Approximate values from a learned model for known or invented materials:

ML-r2SCAN+rVV10 with HSE06 band edges run on C15H14N3O2Pd (No. 2), H self-interstitial, growth conditions most conducive to defect formation (remark: further charges may be stable) finished: formation energy with Fermi level in mid gap = 1.3 eV
ML-r2SCAN+rVV10 with HSE06 band edges run on Cd2ZnSe2S (No. 36), Zn-site vacancy, growth conditions most conducive to defect formation (remark: further charges may be stable) finished: formation energy with Fermi level in mid gap = 1.6 eV
ML-r2SCAN with HSE06 band edges run on Ca2ZnO3 (No. 36), interstitial H atom, growth conditions most conducive to defect formation (remark: further charges may be stable) finished: formation energy with Fermi level in mid gap = 0.5 eV
an ML model of the study of a defect (r2SCAN+rVV10, against HSE06's band edges) run on Be5Sb2Te4 (I-4m2), interstitial H (remark: further charges may be stable) finished: defect's formation energy in mid-gap, under the growth that favours it = 1.6 eV
ML-r2SCAN with HSE06 band edges run on orthorhombic perovskite strontium hafnate (No. 62), N-on-O substitution, growth conditions most conducive to defect formation (remark: further charges may be stable) finished: formation energy with Fermi level in mid gap = 1.2 eV
ML-r2SCAN with HSE06 band edges run on ordered Hf0.75Zr0.25O2 (No. 1), Nb-on-Hf substitution, growth conditions most conducive to defect formation (remark: further charges may be stable) finished: formation energy with Fermi level in mid gap = 0.3 eV
an ML model of the study of a defect (r2SCAN, against HSE06's band edges, with one trapped carrier's self-interaction removed) run on LiAg2GaAl2O6 (R-3m), Si on Al's site (remark: further charges may be stable) finished: defect's formation energy in mid-gap, under the growth that favours it = 1.6 eV
ML-r2SCAN+rVV10 with HSE06 band edges run on Ca3AsIBr2 (No. 8), As-on-I antisite, growth conditions most conducive to defect formation (remark: further charges may be stable) finished: formation energy with Fermi level in mid gap = 1.1 eV
ML-r2SCAN with HSE06 band edges run on Sr3Ga3SbSi2O14 (No. 150), Sn-on-Sb substitution, growth conditions most conducive to defect formation (remark: further charges may be stable) finished: formation energy with Fermi level in mid gap = 0.2 eV
ML-r2SCAN with HSE06 band edges run on Mg5P8 (No. 12), P-site vacancy, growth conditions most conducive to defect formation (remark: further charges may be stable) finished: formation energy with Fermi level in mid gap = 1.4 eV
ML-r2SCAN with HSE06 band edges run on Zn2OS (No. 122), interstitial F atom, growth conditions most conducive to defect formation (remark: further charges may be stable) finished: formation energy with Fermi level in mid gap = 1.4 eV
ML-r2SCAN with HSE06 band edges run on BeMgGe2As4 (No. 121), Be-on-Ge antisite, growth conditions most conducive to defect formation (remark: further charges may be stable) finished: formation energy with Fermi level in mid gap = 1.1 eV